Learned estimates of DFT results for real and hypothetical materials

ML-r2SCAN predicts that Al$_{3}$CoHf$_{2}$ (space group No. 194) has a r.m.s. Fermi speed of 2.97 ×10⁵ m/s.
ML-r2SCAN predicts that SnGaIrCa (space group No. 36) has a r.m.s. Fermi speed of 6.28 ×10⁵ m/s.
ML-r2SCAN+rVV10 gives NRhTe$_{4}$ (space group No. 10) a r.m.s. Fermi speed of 4.55 ×10⁵ m/s.
ML-r2SCAN+rVV10 gives Y6P2O3Po (space group C2/m) a r.m.s. Fermi speed of 4.12 ×10⁵ m/s.
ML-r2SCAN predicts that Th$_{5}$CoV$_{6}$ (space group No. 71) has a r.m.s. Fermi speed of 2.00 ×10⁵ m/s.
ML-r2SCAN gives Os$_{4}$Au$_{3}$Ca$_{2}$P$_{2}$ (space group No. 65) a r.m.s. Fermi speed of 4.01 ×10⁵ m/s.
ML-r2SCAN gives YLiGe (space group No. 189) a r.m.s. Fermi speed of 3.19 ×10⁵ m/s.
ML-r2SCAN predicts that In$_{3}$YLa$_{6}$GeSb$_{2}$ (space group No. 71) has a r.m.s. Fermi speed of 2.68 ×10⁵ m/s.
ML-r2SCAN predicts that TaRu$_{4}$MgSc$_{2}$ (space group No. 166) has a r.m.s. Fermi speed of 4.55 ×10⁵ m/s.
ML-r2SCAN gives GaRhYbGe (space group No. 62) a r.m.s. Fermi speed of 2.83 ×10⁵ m/s.
ML-r2SCAN predicts that Sn$_{3}$Ni$_{2}$Zr$_{4}$ (space group No. 12) has a r.m.s. Fermi speed of 2.56 ×10⁵ m/s.
ML-r2SCAN gives ScZr2Cu3 (space group P4/mmm) a r.m.s. Fermi speed of 3.79 ×10⁵ m/s.
ML-r2SCAN gives Bi$_{3}$GaIn$_{12}$ (space group No. 123) a r.m.s. Fermi speed of 10.1 ×10⁵ m/s.
ML-r2SCAN gives Zr$_{2}$MnZn$_{6}$AsW (space group No. 99) a r.m.s. Fermi speed of 3.59 ×10⁵ m/s.
ML-r2SCAN predicts that Mg$_{2}$Sc$_{3}$La (space group No. 191) has a r.m.s. Fermi speed of 2.43 ×10⁵ m/s.
ML-r2SCAN predicts that InSc$_{2}$Zr$_{12}$N$_{10}$O$_{5}$ (space group No. 160) has a r.m.s. Fermi speed of 5.10 ×10⁵ m/s.
ML-r2SCAN predicts that AlInZr (space group No. 62) has a r.m.s. Fermi speed of 4.42 ×10⁵ m/s.
ML-r2SCAN predicts that Pt$_{5}$Bi$_{2}$Ni$_{5}$Zn$_{2}$ (space group No. 1) has a r.m.s. Fermi speed of 2.76 ×10⁵ m/s.
ML-r2SCAN gives Y2CrGa4Ge3 (space group P4) a r.m.s. Fermi speed of 4.53 ×10⁵ m/s.
ML-r2SCAN predicts that CaAu2MgAl (space group P4/nmm) has a r.m.s. Fermi speed of 7.06 ×10⁵ m/s.
ML-r2SCAN predicts that Rh$_{5}$CaAs$_{2}$ (space group No. 26) has a r.m.s. Fermi speed of 2.42 ×10⁵ m/s.
ML-r2SCAN gives WCrNbMn (space group No. 25) a r.m.s. Fermi speed of 4.09 ×10⁵ m/s.
ML-r2SCAN gives UCo$_{6}$Si$_{10}$GeIr (space group No. 62) a r.m.s. Fermi speed of 3.30 ×10⁵ m/s.
ML-r2SCAN predicts that SnCoLa$_{2}$Ca (space group No. 123) has a r.m.s. Fermi speed of 4.68 ×10⁵ m/s.